Approximate values: calculated results with some random noise added.

Q: What is the approximate r2SCAN dopant energy on the N lattice site in the second GaN atomic layer from the interface, relative to the primary interface site for substitutional Bi on the N site at the In₀.₂₅Ga₀.₇₅N/GaN(0001) interface (2.85×10¹⁴/cm²)? A: 0.5 eV.
In approximate r2SCAN, the rigid work of separation associated with crystalline TaW on an amorphous zirconia substrate, with 2 O/nm² at the interface (remark: a learned potential made the glass) is about 3.8 J/m².
Modelling a pair made of a native silicon interstitial and substitutional phosphorus in diamond cubic Si (Fd3̄m) (remark: P_Si–Si_i(-1) has rearranged away from the named sites) with approximate HSE06, one finds that the pair binding energy (positive if bound) for P_{Si}⁺ + Siᵢ⁻ + e⁻ ⇌ (P_{Si}–Siᵢ)⁻ is 2.14 eV.
In this work, the CBO (arsenene relative to SnSb₂Te₄) for arsenene on SnSb2Te4 at the approximate r2SCAN+rVV10 with HSE06 band edges level is about 0.5 eV.
The formation energy of a vacancy obtained with approximate r2SCAN for diffusion of silver-site zirconium via silver vacancies in fcc Ag is 0.59 eV.
Going by approximate HSE06, the solute segregation energy ΔE_seg referenced to a bulk-like site in Si for Ga in place of Ge or Si at the interface of Si0.5Ge0.5 on Si(110) (1.19×10¹⁴ per cm²) (remark: the alloy is an ordered stand-in) should be about -0.29 eV.
The approximate r2SCAN+rVV10 data give the work of separation W_sep for iron monosilicide (110) on a lanthanum hafnate (110) substrate as about 1.37 J/m².
The approximate r2SCAN value of the 3D migration barrier for migration of the nitrogen interstitial in diamond-cubic Si (q=-1) is 0.41 eV.
Our approximate r2SCAN estimate of the migration energy along [0 1 0] for migration of the nitrogen interstitial in β-Ga₂O₃ (q=+1, unpaired electrons: 2) (remark: If the spin changes on the way, to 0 unpaired electrons, the barrier in r2SCAN could be as low as 1.16 eV, or lower if opposite spins part; If the spin changes on the way, to 0 unpaired electrons, the barrier in HSE06 could be as low as 1.17 eV, or lower if opposite spins part; In r2SCAN, in the smaller cell, this record's own spin lies at only 1.11 eV at the highest saddle of the path with 0 unpaired electrons) is 1.9 eV.
The approximate r2SCAN+rVV10 with HSE06 band edges functional places the VBO (GeO₂ relative to TiS₂) for the tetragonal germanium dioxide (100)/titanium disulfide (0001) interface at about -3.31 eV.
Applied to a pair made of a native oxygen interstitial and niobium at the hafnium position in monoclinic HfO₂, approximate PBE0 gives the E(-/2-) - E_VBM as about 4.5 eV.
Approximate r2SCAN+rVV10 work of separation W_sep for P-3m1 La2O3(0001) on Pmc21 ScAlN2(010) [wurtzite (10-10)]: about 1.74 J/m².
